Crystal & Space group & System & Method & Remark & Result \\
\hline
Na2Ag2NpTe4 & C2/m & Te and Ag on each other's sites, charge: 0 & ML-r2SCAN+rVV10 & - & total energy change on exchanging the positions of two nearby atoms 2.29 eV \\
monoclinic Nb$_{6}$Ta$_{2}$Ti & C2/m & - & ML-HSE06 & - & estimated band-gap energy 0.00 eV \\
P42/mnm MgF2(100) on F-43m GaAs(110), fit 3 & - & - & ML-r2SCAN+rVV10 with HSE06 band edges & - & band offset VBM(MgF$_{2}$) − VBM(GaAs) -6.66 eV \\
monoclinic Ga$_{4}$Y$_{2}$Sr$_{6}$O$_{15}$ & C2 & - & ML-r2SCANh & without LO-TO splitting & top zone-centre optical mode 783 cm⁻¹ \\